Surrogate-model predictions (not first-principles results).

## ordered In0.75Ga0.25P(210) surface in P-43m
ML-r2SCAN+rVV10 results
VBM depth below vacuum: 5.23 eV

## ordered SrSn0.25Ge0.75N2 in P1
ML-r2SCAN results
heat of formation: -0.65 eV/atom